# ML estimates (not calculations)

Calculations on glassy 93TiO2·7Lu2O3 with ML-r²SCAN+rVV10 (remark: a learned potential made the glass) yield a density (d) of 4.72 g cm⁻³.

With ML-r2SCAN meta-GGA, we obtain for amorphous Co75Zr16Y9 (remark: a learned potential made the glass) a density (d) of 7.76 g cm⁻³.

With ML-r²SCAN+rVV10, we obtain for glassy 81SiO2·7.1P2O5·6.5B2O3·5.4Li2O (remark: a learned potential made the glass) a density (d) of 2.23 g cm⁻³.

With ML-r²SCAN+rVV10, we obtain for amorphous W10Si10Te65Se15 (remark: a learned potential made the glass) a density (d) of 5.29 g cm⁻³.

With ML-r²SCAN+rVV10, we obtain for glassy 34.9Al2O3·23.8Sc2O3·41.3TiO2 (remark: a learned potential made the glass) a density (d) of 3.57 g cm⁻³.

Calculations on glassy 35Nb2O5·54SrO·10.9La2O3 with ML-r²SCAN+rVV10 (remark: a learned potential made the glass) yield a density (d) of 4.85 g cm⁻³.

With ML-r²SCAN+rVV10, we obtain for amorphous Fe64Si34P2 oxide (remark: a learned potential made the glass) a density (d) of 3.74 g cm⁻³.

With ML-r²SCAN+rVV10, we obtain for glassy 33.9Ta2O5·23.6Al2O3·42.5ZrO2 (remark: a learned potential made the glass) a density (d) of 6.17 g cm⁻³.